Crystal  Space group  System  Theory  Remark  Result
Fm-3m KBr(100) on R-3 MgPSe3(0001)  -  -  ML-r²SCAN+rVV10 with HSE06 band edges  -  hole barrier from the film into the substrate -0.06 eV
Ti9Mn9Al2(210) slab  P4_2/m  -  ML-PBEsol  -  work function 4.00 eV
amorphous In2O3–SnO2–ZnO–Ga2O3 (56.5 mol% In2O3, 27.4 mol% SnO2, 11.3 mol% ZnO, 4.8 mol% Ga2O3)  -  -  ML-r²SCAN+rVV10  a learned potential made the glass  formation energy per atom -1.78 eV/atom
Ag3PS4  Pmn2_1  As at the S position, in the growth limit that most favours this defect  ML-r²SCAN with HSE06 band edges  further charges may be stable  defect formation enthalpy with the Fermi energy at midgap 1.16 eV
Tl3BiS3  P6_3mc  vacancy on the S sublattice, in the growth limit that most favours this defect  ML-r²SCAN+rVV10 with HSE06 band edges  further charges may be stable  defect formation enthalpy with the Fermi energy at midgap 0.78 eV
Cs4TlAlSb2Te2(100) slab  C2  -  ML-r2SCAN  -  surface formation energy 0.13 J m-2
Si/In0.1875Al0.3125Ga0.5As heterojunction (substrate: Si(001))  -  -  ML-HSE06+SOC  this method failed a lab check  electron barrier from the first layer into the second layer 0.38 eV
HgC4N2H4Br2  C2/m  -  ML-r²SCAN+D4  -  shear elastic modulus 6.4 GPa
amorphous SiO2–HfO2 dielectric stack incorporating a layer of Mg–Tl–O with cation fractions of 50% Mg and 50% Tl  -  -  ML-r2SCAN  a learned potential made the glass; this method failed a lab check; the HfO2 is largely crystalline  gate threshold voltage shift -0.831 V
Pnma SrHfO3(010) on Pnma Ca3SiO(110)  -  -  ML-r²SCAN+rVV10 with HSE06 band edges  -  hole barrier from the film into the substrate -4.92 eV
HgO/In0.125Al0.125Ga0.75N heterojunction (substrate: AlN(0001))  -  -  ML-HSE06+SOC  this method failed a lab check  hole barrier from the first layer into the second layer 0.47 eV
LiFeCu2Pt4  Fm-3m  -  ML-r2SCAN  -  ωp 5.38 eV
Ra6SrCa4O11  P41  -  ML-r2SCAN  -  E_f -2.76 eV/atom
amorphous Ge17Si8Se75  -  -  ML-r2SCAN  a learned potential made the glass  static dielectric constant ε0 7.15
SrPTe3  P2_1/c  Se at the P position, in the growth limit that most favours this defect  ML-r²SCAN+rVV10 with HSE06 band edges  further charges may be stable  defect formation enthalpy with the Fermi energy at midgap 1.80 eV
Dy6MgBe3Se13  I-42m  -  ML-r2SCAN  -  effective mass of holes 0.87 m_0
In2AsP  R3m  Sn on In's site  ML-r²SCAN+rVV10 with HSE06 band edges  further charges may be stable  (0/−) thermodynamic transition level above the valence band edge 1.25 eV
Th4Ru7As6  Fd-3m  -  ML-r2SCAN  -  bulk modulus B0 170 GPa
amorphous Si0.66B0.23Al0.11O0.75N0.72  -  -  ML-r²SCAN with HSE06's shift  a learned potential made the glass; this method failed a lab check  predicted optical band gap (Tauc) 5.13 eV
amorphous La2O3–SiO2–Y2O3 (34.5 mol% La2O3, 59.2 mol% SiO2, 6.3 mol% Y2O3)  -  -  ML-r2SCAN  a learned potential made the glass  formation energy per atom -3.45 eV/atom
NbSe2F(31-1) slab  Cc  -  ML-r2SCAN  -  surface formation energy 0.19 J m-2
TaRu on amorphous ZrO2  -  -  ML-r2SCAN  a learned potential made the glass  rigid work of separation 3.26 J m-2
AgNbO3/BiAl0.25Sc0.75O3 heterojunction (substrate: PbSn0.75Ti0.25O3(001))  -  -  an ML model of a dielectric-dependent hybrid+SOC  this method failed a lab check  hole barrier from the first layer into the second layer 0.06 eV
Ba5SiO4Br6  C2/c  -  ML-r²SCANh  -  ion-clamped dielectric constant 3.19